# Learned estimates of DFT results for possibly hypothetical materials (not first-principles results)

compound, space group, system, method, remark, result
a-Zr₂₅.₂Ga₉.₈O₆₅, -, -, ML-r²SCAN, a learned potential made the glass, total dielectric constant (electronic + ionic) 20.4
ordered Ba₀.₅Ca₀.₅NbO₃, "Pmn2₁, no. 31", (0 1 0) surface plane, ML-r²SCAN, -, surface energy σ 1.26 J/m2